Machine-learning estimates for real and hypothetical materials (not calculations).

According to ML-HSE06+SOC, the MgS/GaAs₀.₂₅P₀.₆₈₇₅Sb₀.₀₆₂₅ heterojunction on a (001) Hg₀.₀₆₂₅Zn₀.₉₃₇₅Se substrate has a predicted E_g(MgS) of 4.5 eV.
At the ML-r²SCAN level, Pt2ZrRu3 (space group Cmmm) shows an interband part of Im ε(ω) at a photon energy of 3 eV of 21.
At the ML-r²SCAN+rVV10 with HSE06 band edges level, an I4/mmm Pa(110)/R3m GeTe(112̄0) stack (remark: this method failed a lab check) shows a Schottky barrier to the valence band of 0.2 eV.
According to ML-r²SCAN+rVV10 shifted to the HSE06 gap, Mn3ZnBr8 (space group R-3m) has a predicted excess of the optical onset over the energy gap of 0.71 eV.
According to ML-r²SCAN+U+rVV10 shifted to the HSE06 gap, Rb₂NCl₅ (space group No. 107) has a n(E ⊥ c) at 589 nm of 1.8.
According to ML-r²SCAN+U, Na2CrO4 (space group C2/c) has a mean sound velocity v_m of 2.8 km/s.
At the ML-r²SCAN level, Sc₃Mg₂₃La₃Ge (space group No. 164) shows an interband part of Im ε(ω) at a photon energy of 0.5 eV of 104.
At the ML-r²SCAN+U level, CaMnO2Cl (space group C2/m) shows an energy separation to the next conduction band of the same spin of 1.8 eV.
At the ML-r²SCAN level, Pt₂Bi₄LaCr (space group No. 38) shows a −Re(ε)/Im(ε) at a wavelength of 633 nm of 0.1.
At the ML-r²SCAN level, InAu₃Ba₃(1 0 1) surface (space group No. 62) shows a mean of the two principal surface stresses (tension positive) of 0.4 N/m.
At the ML-HSE level, YOF (space group No. 129) shows a predicted smallest direct gap of 6.7 eV.
At the ML-r²SCAN level, LaIrGeSi2 (space group I4mm) shows a C66 of 64 GPa.
According to ML-r²SCAN, CoSc₃ (space group No. 62) has an interband part of Im ε(ω) at a photon energy of 0.75 eV of 38.
At the ML-r²SCAN level, Sr2MnGe2OS6 (space group P-421m) shows a lowest energy among non-FM spin configurations, referenced to FM of -10 meV per magnetic atom.
According to ML-r²SCAN, YSc3Ag4Ge4 (space group P63/mmc) has an interband part of Im ε(ω) at a photon energy of 2 eV of 23.
At the ML-r²SCAN level, AlGa₂LuO₆ (space group No. 1) (at 300 K) shows a lattice component of thermal diffusivity of 2.4 mm²/s.